# Surrogate-model predictions for possibly hypothetical materials (not first-principles results)

ML-r²SCAN+rVV10 run on Zn4P2BrF (I-42m) finished: ΔHf = -0.75 eV per atom